Fm-3m NaH(100) on Fm-3m MgO(100)
functional: ML-r2SCAN+rVV10
remark: this method failed a lab check
work of separation per unit area: 0.4 J/m2

amorphous (Al2O3)0.562(GeO2)0.391(ZrO2)0.047
functional: ML-DFT (r2SCAN)
remark: a learned potential made the glass
static relative permittivity: 9

(001) Ru12Zn9Sn2Ge surface (Pmm2, No. 25)
functional: ML-DFT (r2SCAN)
O adsorption energy (r2SCAN): 0.3 eV

KPbIO6 (P6322), (10-12) surface, from the bulk band edges
functional: ML-DFT (r2SCAN)
IP: 7.6 eV

Fm-3m NaCl(100) on R-3m Cs2O(0001)
functional: ML-r2SCAN+rVV10 with HSE06 band edges
band offset VBM(film) − VBM(substrate): -5.2 eV

Ga2SiTe5 (I-42d)
functional: ML-r2SCAN+rVV10
E_form: -0.2 eV per atom

Dy7V7Sn8Au7 (R3m)
functional: ML-DFT (r2SCAN)
E_form: -0.6 eV per atom

Be (0001)/VB (111) interface
functional: ML-r2SCAN+rVV10
remark: this method failed a lab check
interface separation energy: 3.9 J/m2

Au (111)/ThO2 (110) interface
functional: ML-r2SCAN+rVV10
remark: this method failed a lab check
interface separation energy: 0.8 J/m2

ordered TiFeCoGa0.5Al0.5 (P-4m2, No. 115)
functional: ML-DFT (r2SCAN)
mean linear CTE at 300 K: 8 10⁻⁶/K

(010) PbNd2Si2Se8 surface (Cc, No. 9), from the bulk band edges
functional: ML-r2SCAN+rVV10
remark: 4f levels left out
IP: 6.1 eV

Zr36Zn17C18P (P-6m2, No. 187)
functional: ML-DFT (r2SCAN)
E_form: -0.7 eV per atom